Rough figures, taken from calculations and perturbed at random

C (space group Fd-3m), Mg on C's site next to interstitial C / approximate HSE06 / binding energy (positive if they attract) (Mg_C(-1) + C_i(0) → Mg_C–C_i(-1)) 4.07 eV
beta-Ga2O3, complex formed by a hafnium atom occupying a gallium lattice site and an indium atom occupying a gallium lattice site / approximate HSE06 / binding energy (positive if they attract) (Hf_Ga(+1) + In_Ga(0) → Hf_Ga–In_Ga(+1)) 0.29 eV